Estimated by a model fitted to DFT

{"compound": "Ag(100) [Fm-3m]/Mo2N(001) [I41/amd] interface", "method": "ML-estimated r2SCAN+rVV10", "work of separation [J/m²]": 2.23}